ML estimates for materials that may not exist (not first-principles results):

Formula	Space group	Theory	Modulus of rigidity (G) [GPa]
tetragonal Ba₄Sb₂Te	I4̄2d	ML-r²SCAN+rVV10	18.7
orthorhombic TaW₂Mo	Immm	ML-DFT-r2SCAN	130
monoclinic CsRbGe₂Br₆	P2₁/m	ML-r²SCAN+rVV10	7.2
La4Ga2P	C2/m	ML-DFT-r2SCAN	23.6
SrY3Zn12Si2	C2221	ML-DFT-r2SCAN	53
cubic Cu₇Ge	Fm3̄m	ML-DFT-r2SCAN	51
orthorhombic Ga₃Sn₅	Cmmm	ML-DFT-r2SCAN	7.7
orthorhombic Sn₂Bi₂O₇	Ima2	ML-DFT-PBEsol	70